A fitted model's guesses for possibly hypothetical materials (not first-principles results):

Calculations on CaIn12Ni2Sn3Au3 (#44) with ML-r2SCAN meta-GGA yield an interband contribution to ε_2 at 5 eV of 3.87.

Calculations on CaIrB4 (Pbam) with ML-r2SCAN meta-GGA yield an interband contribution to ε_2 at 5 eV of 8.5.

Calculations on Mn4ZnCu2Rh13 (P1) with ML-r2SCAN meta-GGA yield an interband contribution to ε_2 at 5 eV of 6.13.

Calculations on Ba6RuAl2 (#189) with ML-r2SCAN meta-GGA yield an interband contribution to ε_2 at 5 eV of 2.85.

With ML-r2SCAN meta-GGA, we obtain for Gd3TiAl3Cd2Pt6 (#12) an interband contribution to ε_2 at 5 eV of 7.97.

Calculations on La2InAu4Si3 (#115) with ML-r2SCAN meta-GGA yield an interband contribution to ε_2 at 5 eV of 7.51.

Calculations on Y8Bi3PTe4 (#166) with ML-r2SCAN+rVV10 yield an interband contribution to ε_2 at 5 eV of 9.8.

Calculations on Y3ScPd12 (#123) with ML-r2SCAN meta-GGA yield an interband contribution to ε_2 at 5 eV of 9.4.